Estimated by a model fitted to DFT

Within ML-HSE06, P substituting for Si immediately neighbouring the Ni_Si substitutional defect in silicon is found to have a binding energy when E_F lies at mid-gap of 0.62 eV.

Substitutional C on the O sublattice paired with Si substituting for Zn in B4 ZnO was studied in surrogate HSE06, where its binding energy of the 0 complex equals 1.73 eV.

Within estimated HSE06, a complex of a Co_i interstitial and a Na_i interstitial in zinc-blende SiGe (an ordered alloy) is found to have a defect-pair binding energy for Co_i(0) + Na_i(+1) + e⁻ → Co_i–Na_i(0) of 0.23 eV.

Br on the Te site next to a F_Te substitution in zinc-blende CdTe was studied in ML-HSE06, where its complex binding energy, Br_Te(+1) + F_Te(+1) → Br_Te–F_Te(+2) equals 0.02 eV.

Within surrogate HSE06, the Re_Si substitutional defect paired with Cr on the Si sublattice at nearest-neighbour distance in 4H-SiC is found to have a binding energy (positive if they attract) (Cr_Si(0) + Re_Si(0) → Cr_Si–Re_Si(0)) of 0.58 eV.

Within ML-estimated HSE06, a single Ta atom replacing Zr adjacent to Mg substituting for Hf in HfZrO4 in Pc (an ordered alloy) is found to have a reaction energy gain for Mg_Hf(-2) + Ta_Zr(0) → Mg_Hf–Ta_Zr(-2) of 0.12 eV.

Within estimated HSE06, a complex of a copper atom occupying a silicon site and tellurium in place of one oxygen atom in alpha-quartz SiO2 in P3221 is found to have an energy lowering upon pairing, Cu_Si(-2) + Te_O(0) → Cu_Si–Te_O(-2) of 2.28 eV.

Within surrogate HSE06, a S atom occupying an O site next to Ti on the Sn site in tetragonal rutile SnO2 is found to have a binding energy (attraction positive) for S_O(+2) + Ti_Sn(0) → S_O–Ti_Sn(+2) of 0.62 eV.

Within ML-HSE06, one H atom in an interstitial position immediately neighbouring substitutional Ag on the Ga site in monoclinic Ga2O3 is found to have a neutral-state association energy of 3.67 eV.

Within estimated HSE06, As at a site normally held by O with the H interstitial as its nearest neighbour in monoclinic HfO2 is found to have a stabilization energy of the pair in As_O(-1) + H_i(-1) → As_O–H_i(-2) of 0.15 eV.

The nearest-neighbour configuration of the O_N substitutional defect and an extra O atom between lattice sites in wurtzite AlN was studied in estimated HSE06, where its energy gain upon O_N(+1) + O_i(-2) → O_N–O_i(-1) equals 2.62 eV.

Within ML-predicted HSE06, the first-neighbour pair formed by the Mg_C substitutional defect and a single Zn atom replacing C in C in Fd-3m is found to have an association energy for Mg_C(-1) + Zn_C(-1) → Mg_C–Zn_C(-2) of 3.7 eV.

Within surrogate HSE06, Te on As's site next to interstitial Na in cubic BAs in F-43m is found to have a binding energy associated with Te_As(+1) + Na_i(+1) + 2 e⁻ → Te_As–Na_i(0) of -0.07 eV.

Within ML-estimated HSE06, an As_O substitution next to barium on the zirconium site in monoclinic ZrO2 in P21/c is found to have a binding energy, neutral complex from neutral partners of 3.36 eV.

The first-neighbour pair formed by the C interstitial and one Ge atom in place of a host Al atom in α-Al2O3 was studied in ML-estimated HSE06, where its complex binding energy for total charge -2 equals 1.42 eV.

Lu on In's site next to interstitial Mn in bixbyite In2O3 in Ia-3 was studied in ML-HSE06, where its E_B (neutral) equals 0.06 eV.

The first-neighbour pair formed by the N_i defect and Ba on the Ga sublattice in zinc-blende GaSb was studied in ML-predicted HSE06, where its binding energy (Fermi level at the conduction band's bottom) equals -0.09 eV.

The 1NN complex of the Ga interstitial with the Nb-on-Ga substitution in wurtzite GaN was studied in surrogate HSE06, where its reaction energy gain for Nb_Ga(+2) + Ga_i(+1) → Nb_Ga–Ga_i(+3) equals 0.48 eV.

Substitutional Na on the Ca site in the first coordination shell of the C_Ca substitutional defect in fluorite CaF2 was studied in ML-HSE06, where its complex binding energy for total charge -5 equals -1.09 eV.

A nearest-neighbor pair of an extra, interstitial Cu atom and F at a Se site in 2H-WSe2 in P63/mmc was studied in estimated HSE06, where its fixed-charge binding energy for F_Se(0) + Cu_i(+1) → F_Se–Cu_i(+1) equals 0.13 eV.

A P_In substitution next to an yttrium atom occupying an indium site in zinc-blende InP in F-43m was studied in ML-HSE06, where its binding energy in the neutral charge state equals 0.25 eV.

Within surrogate HSE06, substitutional Zr on the Y sublattice beside Sn at an Y site in cubic Y2O3 in Ia-3 is found to have a binding energy (positive if they attract) (Sn_Y(-1) + Zr_Y(-1) → Sn_Y–Zr_Y(-2)) of 0.58 eV.

Within surrogate HSE06, the Li_W-Fe_i pair in tungstenite (WS2) in P63/mmc is found to have a binding energy (attraction positive) for Li_W(-2) + Fe_i(+1) → Li_W–Fe_i(-1) of 2.79 eV.

Within surrogate HSE06, a lithium interstitial beside sulfur on the phosphorus site in zinc-blende GaP is found to have a binding energy (positive if they attract) (between neutral defects) of -0.09 eV.

Zn on the Si sublattice in the first coordination shell of As substituting for Si in zircon, ZrSiO4 was studied in ML-HSE06, where its binding energy with pair and constituents neutral equals 4.34 eV.

Within ML-predicted HSE06, the As_Ga-Sr_Ga complex in ZB GaAs is found to have a stabilization energy of the pair in As_Ga(+2) + Sr_Ga(-1) → As_Ga–Sr_Ga(+1) of 0.82 eV.

Within estimated HSE06, a complex of a single C atom replacing N and a single Te atom replacing N at nearest-neighbour separation in β-Si3N4 is found to have a complex binding energy for total charge +1 of 0.51 eV.

One K atom in place of a host Mo atom in the first coordination shell of the Nb-on-Mo substitution in 2H-MoS2 was studied in ML-predicted HSE06, where its binding energy (attraction positive) for K_Mo(-1) + Nb_Mo(-1) → K_Mo–Nb_Mo(-2) equals -0.13 eV.

Within ML-estimated HSE06, the nearest-neighbour pair of the Co interstitial and a single Co interstitial in MgO in Fm-3m is found to have a pair binding energy at total charge +4 of -1.3 eV.

Within surrogate HSE06, a complex of substitutional Al on the Ce site and interstitial Be at nearest-neighbour separation in ceria (CeO2) is found to have a stabilization energy of the pair in Al_Ce(0) + Be_i(+2) → Al_Ce–Be_i(+2) of 1.03 eV.

Within surrogate HSE06, the nearest-neighbour pair of Si substituting for In and an interstitial Be atom in crystalline InGaZnO4, with Ga and Zn ordered in rows is found to have a reaction energy gain for Si_In(+1) + Be_i(+2) → Si_In–Be_i(+3) of -0.12 eV.

Within surrogate HSE06, a complex of substitutional Ga on the Se sublattice and a F interstitial in zinc-blende ZnSe in F-43m is found to have a binding energy (positive if they attract) (Ga_Se(0) + F_i(-1) → Ga_Se–F_i(-1)) of 0.45 eV.